compound & symmetry & functional & estimated band-gap energy [eV] \\
\hline
CaSn$_{2}$O$_{5}$ & P$\bar{1}$, no. 2 & an ML model of an optimally tuned hybrid with spin-orbit coupling & 4.40 \\
C$_{6}$O$_{10}$AuBr & P4$_{1}$, no. 76 & ML-HSE06 & 2.86 \\
Sr4Cu2ReTcO12 & P1 & ML-HSE06 & 1.18 \\
Rb2Zn3O4 & C2/c & an ML model of an optimally tuned hybrid with spin-orbit coupling & 4.18 \\